Estimates for ideal, clean interfaces

Within ML-predicted r2SCAN+rVV10, rhombohedral NaLuS<sub>2</sub> (10-14) with a rhombohedral Ca<sub>2</sub>AsI (10-14) overlayer is found to have a separation work of 0.5 J/m^2.

tetragonal RuO<sub>2</sub> (110) with an orthorhombic PtSi (101) overlayer was studied in ML-predicted r2SCAN+rVV10, where its separation work equals 2.18 J/m^2.

Within ML-predicted r2SCAN+rVV10, Pm-3m ScAl3(100) on P63/mmc Ti3AlC2(0001) is found to have a separation work of 3.83 J/m^2.

R-3m Bi(0001) on P63/mmc RhTe(10-10) was studied in ML-predicted r2SCAN+rVV10, where its separation work equals 0.47 J/m^2.

Within ML-predicted r2SCAN+rVV10, P63/mmc Re(10-11) on Pnma SrCaGe(100) (remark: this method failed a lab check: work of separation) is found to have a separation work of 1.5 J/m^2.

Within ML-predicted r2SCAN+rVV10, trigonal Te (10-10) with a tetragonal CdGeAs<sub>2</sub> (100) overlayer is found to have a separation work of 0.64 J/m^2.

orthorhombic Na<sub>2</sub>PtO<sub>2</sub> (011) with a rhombohedral NiS (10-11) overlayer was studied in ML-predicted r2SCAN+rVV10 (remark: this method failed a lab check: work of separation), where its separation work equals 0.72 J/m^2.

Within ML-predicted r2SCAN+rVV10, tetragonal TiAlN<sub>2</sub> (001) [rock salt (100)] with a tetragonal MnGa (001) overlayer is found to have a separation work of 2.48 J/m^2.

Within ML-predicted r2SCAN+rVV10, P-62m Pd2Si(0001) on P-3m1 Hf2N2S(0001) (remark: this method failed a lab check: work of separation) is found to have a separation work of 1.81 J/m^2.

trigonal PtSe<sub>2</sub> (0001) with a cubic Co<sub>2</sub>MnSn (111) overlayer was studied in ML-predicted r2SCAN+rVV10, where its separation work equals 2.01 J/m^2.

rhombohedral Pd<sub>20</sub>Te<sub>7</sub> (11-20) with a cubic V<sub>3</sub>Si (110) overlayer was studied in ML-predicted r2SCAN+rVV10, where its separation work equals 4.17 J/m^2.

Within ML-predicted r2SCAN+rVV10, hexagonal Sc<sub>5</sub>Ge<sub>3</sub> (0001) with a hexagonal Ti<sub>3</sub>SiC<sub>2</sub> (0001) overlayer is found to have a separation work of 3.43 J/m^2.

Pm-3m MgAu(111) on I4/mmm Y2BiO2(101) was studied in ML-predicted r2SCAN+rVV10, where its separation work equals 1.33 J/m^2.

Fm-3m LaMg3(110) on P-31m Ta2N(10-10) was studied in ML-predicted r2SCAN+rVV10, where its separation work equals 2.94 J/m^2.

Within ML-predicted r2SCAN+rVV10, Fm-3m Cu(110) on P-3m1 BaMg2Sb2(0001) (remark: this method failed a lab check: work of separation) is found to have a separation work of 1.76 J/m^2.

orthorhombic YScO<sub>3</sub> (100) with a tetragonal Cu<sub>2</sub>WS<sub>4</sub> (001) overlayer was studied in ML-predicted r2SCAN+rVV10, where its separation work equals 0.35 J/m^2.